Estimates, from a fitted model

# ML-estimated band gap [eV]; ML-estimated highest optical phonon frequency [THz]; ML-estimated thermal conductivity [W/m·K]; ML-estimated enthalpy of formation ΔH_f [eV/atom]; ML-estimated shear modulus [gigapascals]
SrScBO4 = 5.89, 41.4, 4.12, -3.43, 55
RbI0.15Br0.85 = 6.40, 3.00, 1.72, -1.97, 6.2
Lu0.95Y0.05ScFe2O6 = 1.82, 20.4, 4.70, -2.81, 83
K0.6Na0.4InS2 = 2.93, 9.66, 1.71, -1.11, 18.4
Sb0.56Bi0.44SeI = 1.44, 6.25, 0.62, -0.31, 11.1
H4HgNF3 = 4.61, 72.4, 0.95, -1.14, 10.1
Ca0.77Sr0.23Mg2N2 = 3.14, 16.6, 5.4, -0.98, 73
SmMg3InSe6 = 2.20, 8.79, 1.07, -1.41, 22.9
K2La2As2S9 = 2.62, 12.8, 1.06, -1.27, 12.9
W0.25Mo0.75S2 (P63/mmc) = 1.95, 14.0, 74, -0.97, 41.1
In2Bi3Se7F = 0.92, 7.03, 0.58, -0.62, 19.3
CdB2PtO5 = 2.96, 37.9, 6.6, -1.89, 55
FeGeS = 0.42, 12.0, 6.6, -0.38, 79
Na4Tl9As4S12 = 2.03, 11.3, 0.439, -0.52, 8.1
In2Hg0.98Cd0.02Se4 = 1.34, 6.44, 1.22, -0.54, 16.3
Ge0.99Te0.01O2 = 4.66, 27.3, 30.8, -1.93, 71
Li0.5GeCd0.14Pb1.61S4 = 2.04, 13.9, 0.62, -0.60, 17.0
Li6Zn(TeO5)2 = 4.35, 21.8, 2.25, -1.92, 54
Ba3Nd2P4Se1.6S14.4 = 3.03, 17.2, 0.79, -1.40, 17.7
Ta2Bi2PbO9 = 3.21, 25.3, 1.32, -2.19, 66
SnAs2Cl2O6 = 4.03, 27.4, 3.07, -1.40, 21.3
AlLa2CuSe4 = 1.85, 9.89, 1.15, -1.59, 30.4
CsMgBr3 = 6.54, 8.57, 0.57, -2.00, 7.1
Sb2S1.26Se1.74 = 1.31, 8.67, 1.02, -0.27, 15.2